# Approximate values from a learned model for known or invented materials

compound  space group  method  remark  result
Co₂MnSi(110) deposited on NbRuSb(110)  -  ML-r²SCAN+rVV10 with HSE06 band edges  this method failed a lab check  n-type Schottky barrier 0.27 eV
Hf₄Ti₄ZnCu₇Sb₁₆  No. 2  ML-HSEsol  -  predicted energy band gap 0.00 eV
YI₂  No. 160  ML-r²SCAN  -  static εr 9.3
Ca₁₆Si₉Sn₃O₄₀  No. 156  ML-r²SCAN  without LO-TO splitting  top zone-centre optical mode 1080 cm^-1